Neural-network predictions:

Task: estimate the ML-HSE result for an I_Te center in SrTe (No. 225) (remark: further charges may be stable).
Answer: transition level above valence band (+1/0) 2.46 eV

Task: estimate the ML-r²SCAN with HSE06 band edges result for a P_Al center in chalcopyrite Ga0.5Al0.5P (remark: further charges may be stable).
Answer: transition level above valence band (+1/0) 1.48 eV

Task: estimate the ML-HSE result for As vacancy in Zn3SnSb2As6 (P21) (remark: further charges may be stable).
Answer: transition level above valence band (+1/0) 0.27 eV

Task: estimate the ML-HSE result for O vacancy in BaVO3 (R-3m) (remark: further charges may be stable).
Answer: transition level above valence band (+1/0) 1.76 eV

Task: estimate the ML-HSE result for an In_Cd center in ordered Mg0.5Cd0.5O (No. 8) (remark: further charges may be stable).
Answer: transition level above valence band (+1/0) 2.40 eV

Task: estimate the ML-r²SCAN with HSE06 band edges result for a C_i center in C4H6N4O7 (No. 2) (remark: further charges may be stable).
Answer: transition level above valence band (+1/0) 1.62 eV

Q: What does ML-HSE give for a Br_Se center in Cd4BeSe5 (No. 82) (remark: further charges may be stable)?
A: The transition level above valence band (+1/0) is 1.95 eV.

Q: What does ML-HSE give for Zn vacancy in BeZnSn2As4 (I-4) (remark: further charges may be stable)?
A: The transition level above valence band (+1/0) is 0.21 eV.